Estimates from a network trained on simulations for known or invented materials (not simulated directly)

With ML-DD-RSH-CAM, we obtain for the V_O defect in Ag3PaO4 (C2/m) (remark: further charges may be stable) a (+/0) level relative to the valence band maximum of 2.04 eV.
Calculations on the (001) surface of Li2HfPt2Cl (P4/mmm) with ML-r2SCAN yield a surface energy of 0.10 J/m².
With ML-r2SCAN+rVV10, we obtain for RbPrBe3H4F6 (P321) a ΔE_f of -2.50 eV atom⁻¹.
Calculations on a PtS (101)/AgAlSe2 (101) heterostructure with ML-r2SCAN+rVV10 with HSE06 band edges yield a VBM of the film relative to the substrate of 0.39 eV.
With ML-r2SCAN, we obtain for the (102) surface of TaFe4Al3 (P4/mmm) a work function of 4.41 eV.
With ML-HSE06 with spin–orbit coupling, we obtain for the In0.6875Ga0.3125As0.75P0.25/Cd0.3125Mg0.6875S0.0625Se0.9375 interface on InP(001) (remark: this method failed a lab check) a VBM of the first layer relative to the second layer of 1.34 eV.
Calculations on Ac(CN2)F (Cmcm) with ML-optB86b-vdW yield a predicted band-gap energy of 3.08 eV.
Calculations on the NaSbO3/LaGaO3 interface on YInO3(001) with an ML model of a dielectric-dependent hybrid with spin–orbit coupling (remark: this method failed a lab check) yield a CBM of the second layer relative to the first layer of 3.08 eV.